Calculated results with some random noise added

{"compound": "baddeleyite-type hafnia", "system": "Ba–Sr complex (Ba_Hf–Sr_Hf)", "method": "approximate HSE06", "remark": "the host may rearrange around Ba_Hf–Sr_Hf(0); the host may rearrange around Ba_Hf(0); the host may rearrange around Sr_Hf(0)", "pairing energy (isolated defects minus complex) for (Ba_Hf–Sr_Hf)⁰ formed from Ba_Hf⁰ + Sr_Hf⁰ [eV]": 1.78}